Mn2Pd9Al in P4/mmm, No. 123 was studied in ML-r2SCAN, where its atomization energy per atom equals 4.36 eV per atom.